ML-r2SCAN predicts that RuNi6Sm in P4/mmm, #123 has a shear modulus of 73 GPa.
ML-r2SCAN+rVV10 predicts that Ca12SbTe10I in Pmm2 has a shear modulus of 25.1 GPa.
ML-r2SCAN+rVV10 gives CrI2Br in C2/m, #12 a shear modulus of 10.5 GPa.
ML-r2SCAN gives Hf4CoNi3 in Pmm2, #25 a shear modulus of 39.6 GPa.
ML-r2SCAN+rVV10 predicts that Ge3Te2Se in P-3m1 has a shear modulus of 38.4 GPa.
ML-r2SCAN predicts that CsMg4P3 in R-3m, #166 has a shear modulus of 28.2 GPa.
ML-r2SCAN predicts that Mg2In6PdO14 in P-1, #2 has a shear modulus of 65 GPa.
ML-r2SCAN+U+rVV10 gives CuNiGeO4 in Imma a shear modulus of 75 GPa.